This document contains no calculations or measurements, only machine-learned estimates of what each named method would give. Some random noise has been added.

Applied to interstitial zinc held at a complex of one vacancy and three Ga on adjoining lattice sites in α-Ge (remark: all defects neutral), ML-HSE06 gives the stepwise interstitial binding energy as 3.5 eV.
What does ML-HSE06 give for the stepwise interstitial binding energy of one tantalum atom in an interstitial position attached to the ZnV complex in silicon (remark: all defects neutral)? 3.22 eV.
In the ML-r²SCAN description of an interface between RhGe (MnP type) and Ge(001) containing a substitutional silicon atom (remark: an idealized interface), the dopant segregation energy (best interface site relative to the semiconductor interior, negative if the interface is preferred) is -0.6 eV.
For reference, the ML-HSE06 E_b (neutral defects, positive means attraction) for N on Ge's site next to Y on Ge's site in diamond-cubic Ge (Fd-3m) is about 2.82 eV.
ML-r²SCAN | an extra vanadium atom between lattice sites at the Ge(001) face beneath a layer of CaSi (remark: an idealized interface) | interfacial dopant segregation energy | about -2.2 eV
We consider TiN(001) on TaN-terminated Ta₂N(11-21) with fluorine at an areal density of 8.8 nm^-2 between them (remark: not checked against measurements), for which the ML-r²SCAN separation energy per unit area (after relaxation, impurity kept on the side that minimizes the energy) is 0.7 J/m^2.
Evaluating the work of separation for the TiAl(101)/CaF₂(111) interface with chlorine at a dose of 8.9e14 cm^-2 (remark: this method failed a lab check: a work of adhesion's change between two substrates) with ML-r²SCAN+rVV10 gives 0.28 J/m^2.
